{"formula": "C2 Mo1 Ti1", "sg": "R3̄m", "xc": "ML-DFT-r2SCAN", "bare conduction-electron plasma energy E_p [eV]": 5.0}
{"formula": "Be1 Na8 S6 Sn1 Te1", "sg": "I4/mmm", "xc": "ML-r2SCAN with spin–orbit coupling", "spin-splitting parameter α of the conduction band [eV Å]": 0.000}
{"formula": "B12 H12 Y1", "sg": "C2/c", "xc": "ML-r2SCAN shifted to the HSE06 gap", "refractive index extrapolated to infinite wavelength": 2.0}
{"formula": "cubic Li₂AgSb (100)/tetragonal bismuth oxyselenide (103) heterojunction", "xc": "ML-r2SCAN+rVV10 with HSE06 band edges", "ΔE_c (Li₂AgSb relative to Bi₂O₂Se) [eV]": 1.7}
{"formula": "B2 Ge2 O9 Si1", "sg": "P1̄", "xc": "ML-r2SCAN with spin–orbit coupling", "valence-band spin-splitting energy [meV]": 0.0}
{"formula": "Al3 Co1 Ir1 Rh2", "sg": "P6₃/mmc", "xc": "ML-DFT-r2SCAN", "resistivity scaling figure of merit ρλ for the best axis [×10⁻¹⁶ Ω m²]": 19}
{"formula": "Ca1 Ge1 Pt1", "sg": "P2₁3", "case": "(110) slab", "xc": "ML-DFT-r2SCAN", "direction-averaged surface stress (tensile positive) [N/m]": 0.3}
{"formula": "Zn8Cu4PtAu3", "sg": "P21/m", "xc": "ML-DFT-r2SCAN", "Fermi-level density of states [per eV per atom]": 0.26}
{"formula": "C₁₂H₈N₂O₉P₂FeZn₂", "sg": "P1̄", "xc": "ML-r2SCAN+rVV10", "splitting between the top valence band and the next same-spin band [eV]": 0.05}
{"formula": "Ca1 Cu6 Sc2", "sg": "P6/mmm", "xc": "ML-DFT-r2SCAN", "interband imaginary permittivity ε″ at 0.5 eV": 81}
{"formula": "Al1 In1 O5 Sr2", "sg": "Pbcm", "xc": "ML-DFT-r2SCAN", "hole DOS mass m_dh [m₀]": 2.9}
{"formula": "Al1 Pd1 Rh2", "sg": "P6₃/mmc", "xc": "ML-DFT-r2SCAN", "V/N [A^3/atom]": 14}
{"formula": "B1 Fe2 In1 Sc1", "sg": "I4mm", "xc": "ML-DFT-r2SCAN", "optical reflectivity R at 550 nm [%]": 50}
{"formula": "In1 Na2 O4 Y1", "sg": "P3̄m1", "xc": "ML-DFT-r2SCAN", "stiffness matrix element C33 [GPa]": 154}
{"formula": "Y8MnRh7O24", "sg": "P-1", "xc": "ML-r2SCANh", "estimated E_g^SOC [eV]": 1.5}
{"formula": "Hf5 Ni3 Zr1", "sg": "P6₃/mcm", "xc": "ML-DFT-r2SCAN", "absolute value of the spin polarization at E_F [%]": 3}
{"formula": "HoPt", "sg": "Pnma", "xc": "ML-DFT-r2SCAN", "ratio of absorption cross-section to particle volume for a small sphere suspended in water at wavelengths of 700 to 1350 nm [μm²/μm³]": 6.9}
{"formula": "Cu2 Ir1 Mg2", "sg": "C2/c", "xc": "ML-DFT-r2SCAN", "interband imaginary permittivity ε″ at 3 eV": 11}
{"formula": "Ir2 Pr1 Zr2", "sg": "I4/mmm", "xc": "ML-DFT-r2SCAN", "lowest bare plasma energy over all polarisations [eV]": 3.5}
{"formula": "PZT 40/60", "sg": "Pmm2", "xc": "ML-r2SCAN shifted to the HSE06 gap", "absorption threshold for vertical transitions at α = 1 μm⁻¹ [eV]": 4.0}
{"formula": "trigonal titanium disulfide (0001)/defect chalcopyrite zinc indium selenide (001), lattice match 3", "xc": "ML-r2SCAN+rVV10", "minimum interfacial distance [Å]": 2.6}
{"formula": "N2 O3 Y4", "sg": "C2", "xc": "ML-DFT-r2SCAN", "Frohlich coupling strength for holes": 2.9}
{"formula": "Ga1 S5 Sb1 Sr2", "sg": "Pnma", "case": "(001) slab", "xc": "ML-r2SCAN+rVV10", "direction-averaged surface stress (tensile positive) [N/m]": 0.2}
{"formula": "Hf3 K2 Li14 O14", "sg": "Immm", "case": "temp. 300 K", "xc": "ML-DFT-r2SCAN", "lattice component of thermal diffusivity [mm²/s]": 0.9}